Estimates for ideal, clean interfaces

the fcc Al(100)/tetragonal Ba₂ZnN₂(001) interface was studied in ML-predicted r2SCAN+rVV10 (remark: this method failed a lab check: work of separation), where its work of separation equals 1.2 J/m².
the cubic LaRu₂(111)/tetragonal Ba₂ZnN₂(110) interface was studied in ML-predicted r2SCAN+rVV10 (remark: this method failed a lab check: work of separation), where its work of separation equals 1.6 J/m².
Within ML-predicted r2SCAN+rVV10, the hexagonal Nb₂GaC(0001)/chalcopyrite CaGeN₂(001) interface (remark: this method failed a lab check: work of separation) is found to have a work of separation of 3.3 J/m².
Within ML-predicted r2SCAN+rVV10, the tetragonal InGaP₂(100) [zincblende (110)]/orthorhombic Sb₂Se₃(101) interface is found to have a work of separation of 0.7 J/m².
the hexagonal LiO(112̄0)/cubic PbTiO₃(100) interface was studied in ML-predicted r2SCAN+rVV10, where its work of separation equals 1.5 J/m².
the tetragonal TiGa₃(112)/rhombohedral Bi₄Se₃(0001) interface was studied in ML-predicted r2SCAN+rVV10, where its work of separation equals 0.8 J/m².
the bcc Ta(110)/cubic K₂O(111) interface was studied in ML-predicted r2SCAN+rVV10 (remark: this method failed a lab check: work of separation), where its work of separation equals 0.5 J/m².
the cubic TiW(100) [bcc (100)]/orthorhombic NbB(111) interface was studied in ML-predicted r2SCAN+rVV10, where its work of separation equals 4.8 J/m².
Pm-3m FeCo(110) on Fd-3m NdMg2(110) was studied in ML-predicted r2SCAN+rVV10, where its work of separation equals 2.9 J/m².
Within ML-predicted r2SCAN+rVV10, the rhombohedral Ni₃C(101̄4)/tetragonal CuGaSe₂(110) interface (remark: this method failed a lab check: work of separation) is found to have a work of separation of 2.4 J/m².
C2/m Hf2Te(001) on Im-3m Mo(111) was studied in ML-predicted r2SCAN+rVV10, where its work of separation equals 2.3 J/m².
the tetragonal CoSn₂(101)/SiC(110) (F4̄3m) interface was studied in ML-predicted r2SCAN+rVV10 (remark: this method failed a lab check: work of separation), where its work of separation equals 2.6 J/m².
Within ML-predicted r2SCAN+rVV10, the tetragonal MoSi₂(101)/cubic SrSe(100) interface (remark: this method failed a lab check: work of separation) is found to have a work of separation of 0.8 J/m².
Within ML-predicted r2SCAN+rVV10, P-31c Ti3O(10-10) on P-1 Ca2V2O7(100) (remark: this method failed a lab check: work of separation) is found to have a work of separation of 3.1 J/m².
the orthorhombic Ru₂Si(010)/cubic Sr₃SnO(110) interface was studied in ML-predicted r2SCAN+rVV10, where its work of separation equals 1.4 J/m².
Within ML-predicted r2SCAN+rVV10, the tetragonal Hf₃Si₂(100)/orthorhombic Co₂Si(100) interface is found to have a work of separation of 6 J/m².
the fluorite CaF₂(110)/rhombohedral KErTe₂(101̄4) interface was studied in ML-predicted r2SCAN+rVV10, where its work of separation equals 0.5 J/m².
the cubic V₃Ge(100)/trigonal La₂O₃(0001) interface was studied in ML-predicted r2SCAN+rVV10 (remark: this method failed a lab check: work of separation), where its work of separation equals 1.8 J/m².
Within ML-predicted r2SCAN+rVV10, Pm-3m PrHg(110) on Fm-3m Co2FeAl(110) is found to have a work of separation of 2.9 J/m².
Within ML-predicted r2SCAN+rVV10, the rutile IrO₂(100)/orthorhombic InI(111) interface (remark: this method failed a lab check: work of separation) is found to have a work of separation of 1.6 J/m².
Within ML-predicted r2SCAN+rVV10, the cubic GaSb(110)/rhombohedral RbDyS₂(101̄4) interface is found to have a work of separation of 0.5 J/m².
Ag(111) bonded to OsO₂(110) was studied in ML-predicted r2SCAN+rVV10 (remark: this method has passed no lab check, and failed one on pairs that react), where its work of separation equals 1.4 J/m².
the orthorhombic ScGe(010)/cubic InP(111)B interface was studied in ML-predicted r2SCAN+rVV10 (remark: this method failed a lab check: work of separation), where its work of separation equals 1.7 J/m².
the tetragonal Ta₂Se(001)/cubic ZrRh₃(111) interface was studied in ML-predicted r2SCAN+rVV10, where its work of separation equals 1.7 J/m².